Surrogate-model predictions for materials that may not exist (not first-principles results):

[ML-r2SCAN+rVV10] amorphous Te50Ta32Bi18 oxide (remark: a learned potential made the glass): tensile modulus = 56 GPa